compound  space group  theory  bulk modulus [GPa]
NaDyTiO$_4$  Imma  ML-r²SCAN+U  120
Os$_3$Ga$_2$Ge$_4$  Cmcm  ML-r2SCAN  192